Formula & Method & Remark & W$_{sep}$ [J/m2] \\
\hline
Pt$_2$Si$_3$(0001)/Al(110) & ML-r²SCAN+rVV10 & this method failed a lab check & 2.44 \\
Li(111)/Ta$_2$N(0001) & ML-r²SCAN+rVV10 & this method failed a lab check & 2.43 \\
P-4m2 AlInP2(100) [zincblende (110)] on P-43m Cu3VS4(100) & ML-r²SCAN+rVV10 & this method failed a lab check & 0.79 \\
P213 RuGe(100) on P4/mmm CoPt(001) & ML-r²SCAN+rVV10 & this method failed a lab check & 4.02 \\